Surrogate-model predictions

| crystal | case | theory | energy barrier for diffusion (excluding formation) [eV] |
|---|---|---|---|
| 3C-SiC | Sn_C-V_C pair in the -2 charge state | ML-r2SCAN | 5.33 |